Neural-network predictions for real and hypothetical materials

[ML-r²SCAN] ScMn₈Fe₄ [Cm] (remark: without LO-TO splitting): top optical phonon = 320 cm-1
[ML-r²SCAN] MnC4N6 [P3] (remark: without LO-TO splitting): top optical phonon = 2382 cm-1
[ML-r²SCAN] Hf₃BN₅ [R3̄c] (remark: without LO-TO splitting): top optical phonon = 1333 cm-1
[ML-r²SCAN] Mg8B5N10I [Imma] (remark: without LO-TO splitting): top optical phonon = 1811 cm-1
[ML-r²SCAN] Tl2PdF6 [P-3m1] (remark: without LO-TO splitting): top optical phonon = 559 cm-1
[ML-r2SCAN+rVV10] Cs2Pt3O4 [Fmmm] (remark: without LO-TO splitting): top optical phonon = 629 cm-1
[ML-r²SCAN] EuCuAs [P6₃/mmc] (remark: without LO-TO splitting): top optical phonon = 206 cm-1
[ML-r²SCAN] AgInMnS4 [Imma] (remark: without LO-TO splitting): top optical phonon = 356 cm-1
[ML-r2SCAN+rVV10] Zn₃AlAsSe₃ [C222₁] (remark: without LO-TO splitting): top optical phonon = 377 cm-1
[ML-r²SCAN] CsNi(CN)₂Cl [I4/mmm] (remark: without LO-TO splitting): top optical phonon = 2263 cm-1
[ML-r²SCAN] BaInS₂F [P1̄] (remark: without LO-TO splitting): top optical phonon = 383 cm-1
[ML-r²SCAN] Cs₂Y₂Sc₆SiO₁₅ [C2/m] (remark: without LO-TO splitting): top optical phonon = 899 cm-1
[ML-r²SCAN] AtIn₃Cr₂O₈(OH)₆ [R3̄m] (remark: without LO-TO splitting): top optical phonon = 3552 cm-1
[ML-r²SCAN] BaAlO2(O2) [P-1] (remark: without LO-TO splitting): top optical phonon = 1134 cm-1
[ML-r²SCAN] Sr₃LaInO₆ [R3̄c] (remark: without LO-TO splitting): top optical phonon = 551 cm-1
[ML-r2SCAN+rVV10] Cu2SnPtRh2S8 [P4122] (remark: without LO-TO splitting): top optical phonon = 397 cm-1